These calculated values have been blurred a little, so none is exact

{"compound": "ferroelectric orthorhombic HfO2", "system": "Ti_Hf substitution beside Si replacing a Hf atom", "method": "approximate HSE06", "reaction energy gain for Si_Hf(-1) + Ti_Hf(-1) → Si_Hf–Ti_Hf(-2) [eV]": -0.14}